# A fitted model's guesses (not calculations)

When Ga₂Te₂ClF₇ (P-3) is calculated with ML-DFT-r2SCAN, the high-frequency dielectric constant ε∞ (r2SCAN) is 3.35. When BaMoF₆ (P312) is calculated with ML-r²SCAN+U, the predicted Eg is 2.02 eV. We ran ML-DFT-r2SCAN on TmAgW₂O₈ (I-4) and found that its clamped-ion dielectric permittivity ε(∞) is 4.48. We ran ML-r²SCAN+rVV10 on Gd₂SiTe (P4/mmm) and found that its predicted Eg is 0.00 eV. We ran ML-HSE06 with spin–orbit coupling on the junction between AlP₀.₁₂₅As₀.₈₇₅ and In₀.₄₃₇₅Al₀.₅₆₂₅As₀.₃₇₅P₀.₆₂₅, (001) orientation, at the in-plane lattice constant of In₀.₄₇₅Al₀.₅₂₅As (remark: this method failed a lab check) and found that its electron barrier from the first layer into the second layer is 0.15 eV. We ran ML-r²SCAN+rVV10 on a-Hf–Zr–La–O (21.6 at.% Hf, 7.2 at.% Zr, 5.5 at.% La and 65.8 at.% O) (remark: a learned potential made the glass) and found that its tensile modulus is 131 GPa. We ran ML-DFT-r2SCAN on Li₄Y₈AlN₈ (Cm) and found that its ρ(300 K) is 41.3 uOhm cm. When Pt3Sn(111) on Ti-ended CaTiO3(010) (orthorhombic perovskite structure) is calculated with ML-r²SCAN+rVV10 (remark: this method failed a lab check), the work of interfacial separation per unit area is 1.06 J/m². We ran an ML model of a dielectric-dependent hybrid with spin–orbit coupling on β-Al1.25Ga0.75O3/β-In0.25Ga1.75O3 on β-Al0.25Ga1.75O3(010) (remark: this method failed a lab check) and found that its electron barrier from the first layer into the second layer is -1.57 eV. We ran ML-r²SCAN and HSE06 on K₄CuTa₅O₁₅Cl (P4) and found that its ε(0) is 56.6. When Y₃FeH₈C₉N₈ (P-1) (at 300 kelvin) is calculated with ML-DFT-r2SCAN, the isotopically pure lattice thermal conductivity is 2.44 W m-1 K-1. We ran ML-RPBE on a (100) slab of ordered Hg₀.₄Zn₀.₆O (P2₁) and found that its DFT (RPBE) adsorption energy for N* is 2.80 eV.